Estimates, from a fitted model

For each compound: ML-estimated energy of formation [eV/atom]; ML-estimated T_m [K]
SPtO4 -1.1 740
Mo5P3 -0.53 2100
orthorhombic MnSi2P3 (Immm) -0.35 1300
Ca2BaTe4P2O16 -2.2 1300
GaW3 -0.03 2400
Mn3Nd2S6 -1.7 1600
SH8O8 -1.1 320
Ga2ZnH8 0.05 280
SnLa2O5 -3.2 2300
Cd2Si 0.02 850
Y1.4Ga0.6O3 -3.5 2300
Ag2Cd3GeS6 -0.54 1200
Tc4NaClO18 -1.1 560
AgSe -0.10 870
InTlO3 -1.4 1600
Au3AgK2F12 -1.6 640
hexagonal Pb3Ni5 (P6_3/mcm) -0.02 1100
CoZn2 -0.10 1100
Pd3Zr5 -0.53 1500
GdNaK2Cl6 -2.4 950
cubic cerium monocarbide (Fm-3m) -0.48 2200
CeOF -4.1 2400
monoclinic V2GeO6 (Cc) -2.3 1600
cesium ozonide -0.68 570